Surrogate-model predictions

We ran surrogate HSE06 on Ag on Hf's site next to Sn on Hf's site in monoclinic HfO2 (P21/c) and found that its E_b for neutral pair from neutral constituents (energy cost of separating the pair) is 0.2 eV.

When a gallium–boron defect pair (Ga_{C}–B_{C}) in 4H-carborundum is calculated with ML-HSE06, the E_b for Fermi level in the middle of the gap (energy cost of separating the pair) is 0.06 eV.

We ran ML-HSE06 on a vacancy–molybdenum defect pair (V_{Ga}–Mo_{Ga}) in α-gallium mononitride and found that its E_b for (Mo_{Ga}-V_{Ga})′ from Mo_{Ga}^• + V_{Ga}′′ (energy cost of separating the pair) is 2.45 eV.